Machine-learning estimates, not calculations

1. C40 NbGe2 (10-10) with a tetragonal Mo5Si3 (110) overlayer: ML-r2SCAN+rVV10 work of interfacial separation 3.6 J/m²
2. Pt3Sn (111)/BaO (110): ML-r2SCAN+rVV10 (remark: this method failed a lab check: a work of adhesion's change between two substrates) work of separation (WoS) 1.2 J/m²